## ZnAl2GeSb4 (I-42m)
ML-r2SCAN results
electronic permittivity by r2SCAN: 13.3

## Gd2BeO4 (Cmce)
ML-r2SCAN+rVV10 results
predicted band gap: 3.52 eV

## Rb2SnO(P2O7) (P212121), (001)-oriented surface, from the bulk band edges
ML-r2SCAN+U results
ionization energy: 6.58 eV

## Ac3Cd3Si4 (P1)
ML-r2SCAN, quasi-harmonic to first order results
mean linear thermal expansion at 300 K by r2SCAN: 13.3 10⁻⁶/K